ML estimates for known or invented materials.

GdCd<sub>2</sub>BP<sub>2</sub>O<sub>10</sub> (P2<sub>1</sub>/m, monoclinic) by ML-r²SCAN+U (remark: without LO-TO splitting) → maximum zone-center phonon frequency (no LO-TO splitting) 1222 1/cm
AlTa<sub>3</sub>N<sub>6</sub> (C2/m, monoclinic), (111) facet by ML-r²SCAN+rVV10 → valence band maximum below the vacuum level 5.76 eV
Sr<sub>6</sub>Mg<sub>4</sub>Ni<sub>5</sub>O<sub>20</sub> (I4/mmm, tetragonal) by ML-r²SCAN, quasi-harmonic to first order → α<sub>V</sub>/3 at 300 K (r2SCAN) 12.3 ×10⁻⁶ K⁻¹
KFeO<sub>2</sub> (P6<sub>3</sub>/mmc, hexagonal), (10-10) facet, from the bulk band edges by ML-HSE → valence band maximum below the vacuum level 4.34 eV